{"formula": "PdIrLa₄", "sg": "P4/mcc", "xc": "ML-r2SCAN", "σ_abs/V for a small spherical nanoparticle in water at λ = 700–1350 nm [μm²/μm³]": 4.54}
{"formula": "Ni₂Sc₄C₅", "sg": "Pmm2", "xc": "ML-r2SCAN", "σ_abs/V for a small spherical nanoparticle in water at λ = 700–1350 nm [μm²/μm³]": 5.77}
{"formula": "RhRuV", "sg": "P6₃/mmc", "xc": "ML-r2SCAN", "σ_abs/V for a small spherical nanoparticle in water at λ = 700–1350 nm [μm²/μm³]": 2.08}
{"formula": "Nb5S4", "sg": "I4/m", "xc": "ML-r2SCAN", "σ_abs/V for a small spherical nanoparticle in water at λ = 700–1350 nm [μm²/μm³]": 4.82}
{"formula": "Zn₂Mg₂SrSi₂", "sg": "R3̄m", "xc": "ML-r2SCAN", "σ_abs/V for a small spherical nanoparticle in water at λ = 700–1350 nm [μm²/μm³]": 5.05}
{"formula": "WZrGe₂Sb₂", "sg": "P4mm", "xc": "ML-r2SCAN", "σ_abs/V for a small spherical nanoparticle in water at λ = 700–1350 nm [μm²/μm³]": 2.91}
{"formula": "Pt₈Y", "sg": "Immm", "xc": "ML-r2SCAN", "σ_abs/V for a small spherical nanoparticle in water at λ = 700–1350 nm [μm²/μm³]": 3.21}
{"formula": "Al₃Ge₃SbMo₉Se₂", "sg": "P4/n", "xc": "ML-r2SCAN+rVV10", "σ_abs/V for a small spherical nanoparticle in water at λ = 700–1350 nm [μm²/μm³]": 4.16}